Properties predicted by machine learning for possibly hypothetical materials (not first-principles results)

At the ML-r2SCAN+rVV10 level, Co(0001) in contact with AlF3(10−10) (remark: this method failed a lab check) shows a separation work of 0.26 J/m2.
At the ML-r2SCAN+rVV10 level, Cd(0001) on PbF2(111) (fluorite structure) (remark: this method failed a lab check) shows a separation work of 0.42 J/m2.
According to ML-r2SCAN+rVV10, Hf(0001) in contact with B-terminated TaB2(0001) (remark: this method failed a lab check) has a separation work of 5.66 J/m2.
According to ML-r2SCAN+rVV10, Sc(0001) in contact with CoSi2(110) (remark: this method failed a lab check) has a separation work of 4.21 J/m2.
At the ML-r2SCAN+rVV10 level, Sn(100) in contact with TaN-terminated Ta2N(−12−11) (remark: this method failed a lab check) shows a separation work of 2.40 J/m2.
At the ML-r2SCAN+rVV10 level, Zn(0001) in contact with MoB2(10−14) (remark: this method failed a lab check) shows a separation work of 2.09 J/m2.
According to ML-r2SCAN+rVV10, Ru(0001) in contact with Ta2C(01−12) (remark: this method failed a lab check) has a separation work of 4.48 J/m2.
According to ML-r2SCAN+rVV10, Ni(001) in contact with Na2O(110) (remark: this method failed a lab check) has a separation work of 1.49 J/m2.